At the ML-HSE06 level, triclinic Gd$_{5}$Ga$_{3}$Zn$_{4}$O$_{16}$ (space group #1) shows an estimated band gap of 4.26 eV.
At the ML-HSE06 level, monoclinic Zr$_{4}$NiS$_{8}$ (space group #12) shows an estimated band gap of 0.00 eV.